Machine-learning estimates, not calculations

Calculations on one Hf atom in place of a host Si atom adjacent to one Li atom in place of a host Si atom in α-quartz SiO2 with ML-HSE06 yield a binding energy associated with Hf_Si(0) + Li_Si(-1) → Hf_Si–Li_Si(-1) of 1.76 eV.
With surrogate HSE06, we obtain for sulfur substituting for carbon next to antimony at a silicon site in 3C-SiC (space group F-43m) a binding energy in the neutral charge state of -0.48 eV.
Calculations on the Si_Hf-K_i complex in Hf0.5Zr0.5O2 in hafnia's polar orthorhombic form, with Hf and Zr in alternate (001) planes with estimated HSE06 yield a binding energy (Fermi level at the conduction band's bottom) of -0.21 eV.
With ML-estimated HSE06, we obtain for the C_Al-Na_i pair in α-Al2O3 (space group R-3c) a binding energy (positive if they attract) (between neutral defects) of 4.52 eV.
Calculations on the Sn_Al-Ti_Al complex in wurtzite AlN with ML-estimated HSE06 yield a binding energy associated with Sn_Al(+1) + Ti_Al(0) → Sn_Al–Ti_Al(+1) of 0.1 eV.
With surrogate HSE06, we obtain for Be occupying one Ga site with the F-on-As substitution as its nearest neighbour in zinc-blende GaAs (space group F-43m) a binding energy for all-neutral constituents of 1.45 eV.
With ML-predicted HSE06, we obtain for the Sc-on-Hf substitution directly beside substitutional As on the O site in monoclinic HfO2 a Fermi-level-dependent binding energy at the conduction band's bottom of -0.12 eV.
With ML-HSE06, we obtain for the 1NN complex of the Ge_Si substitutional defect with Zr substituting for Si in beta-Si3N4 (space group P63/m) a binding energy (positive if they attract) (Ge_Si(-2) + Zr_Si(0) → Ge_Si–Zr_Si(-2)) of 0.65 eV.
With estimated HSE06, we obtain for S substituting for Si beside an Ag atom occupying a Si site in diamond cubic Si (space group Fd-3m) a reaction energy gain for Ag_Si(0) + S_Si(+2) → Ag_Si–S_Si(+2) of 1.42 eV.
With ML-HSE06, we obtain for Ag on the Ga site paired with the O vacancy in β-Ga2O3 a binding energy (positive if they attract) (Ag_Ga(-1) + v_O(+2) → Ag_Ga–v_O(+1)) of 1.87 eV.
With ML-HSE06, we obtain for a K interstitial beside substitutional Cl on the O sublattice in monoclinic ZrO2 a binding energy associated with Cl_O(+3) + K_i(+1) → Cl_O–K_i(+4) of -0.27 eV.
Calculations on the Ca_In substitutional defect paired with Ca substituting for In at nearest-neighbour distance in bixbyite In2O3 with ML-HSE06 yield a neutral complex dissociation energy of 0.9 eV.
Calculations on an Al atom occupying a Ge site next to Ta substituting for Ge in rutile GeO2 with estimated HSE06 yield a binding energy (positive if they attract) (between neutral defects) of 3.99 eV.
Calculations on substitutional Ga on the Ge sublattice next to a Na_i interstitial in germanium with ML-HSE06 yield a binding energy, neutral complex from neutral partners of 1.15 eV.
Calculations on an In atom occupying a Zn site next to a Cr interstitial in wurtzite ZnO with surrogate HSE06 yield a neutral-state association energy of 0.13 eV.